Estimated by a model fitted to DFT

cubic Na2Se(111)/cubic SrF2(111) by surrogate r2SCAN+rVV10 → work per unit area to separate the interface into two free surfaces 0.27 J m-2
orthorhombic CaTi2O4(001)/hexagonal PdTe(10-10) by surrogate r2SCAN+rVV10 → work per unit area to separate the interface into two free surfaces 1.9 J m-2
marcasite-type CuSe2(010)/fcc Al(100) by surrogate r2SCAN+rVV10 → work per unit area to separate the interface into two free surfaces 1.56 J m-2
Pm-3m ScRh3(111) on P63/mmc Hf(0001) by surrogate r2SCAN+rVV10 → work per unit area to separate the interface into two free surfaces 5.17 J m-2
fluorite-type PtIn2(111)/NiAs-type RhTe(10-11) by surrogate r2SCAN+rVV10 → work per unit area to separate the interface into two free surfaces 1.68 J m-2
A15 Nb3Te(110)/hexagonal YB2(10-11) by surrogate r2SCAN+rVV10 → work per unit area to separate the interface into two free surfaces 3.82 J m-2
cubic RbAu(100)/orthorhombic Au2O3(010) by surrogate r2SCAN+rVV10 → work per unit area to separate the interface into two free surfaces 1.86 J m-2
δ-Ni2Si(100)/orthorhombic NaAlF4(010) by surrogate r2SCAN+rVV10 (remark: this method failed a lab check: work of separation) → work per unit area to separate the interface into two free surfaces 0.49 J m-2
C15 ScNi2(111)/cubic RuAl(111) by surrogate r2SCAN+rVV10 → work per unit area to separate the interface into two free surfaces 4.46 J m-2
bcc Na(100)/tetragonal InGaAs2(100) [zincblende (110)] by surrogate r2SCAN+rVV10 (remark: this method failed a lab check: work of separation) → work per unit area to separate the interface into two free surfaces 0.87 J m-2
cubic Pd16S7(110)/C15 PrMg2(110) by surrogate r2SCAN+rVV10 → work per unit area to separate the interface into two free surfaces 3.36 J m-2
Fddd TiSi2(010) on P6/mmm ZrB2(10-11) by surrogate r2SCAN+rVV10 → work per unit area to separate the interface into two free surfaces 2.89 J m-2
hexagonal NbB2(0001)/orthorhombic ZrTe5(021) by surrogate r2SCAN+rVV10 → work per unit area to separate the interface into two free surfaces 2.36 J m-2
orthorhombic ScSi(010)/hexagonal ZnS(10-10) [4H polytype] by surrogate r2SCAN+rVV10 (remark: this method failed a lab check: work of separation) → work per unit area to separate the interface into two free surfaces 1.51 J m-2
B27-TiB(001)/tetragonal Ti5Si4(101) by surrogate r2SCAN+rVV10 → work per unit area to separate the interface into two free surfaces 4.53 J m-2
tetragonal MoO2(100)/wolframite InNbO4(110) by surrogate r2SCAN+rVV10 (remark: this method failed a lab check: work of separation) → work per unit area to separate the interface into two free surfaces 1.18 J m-2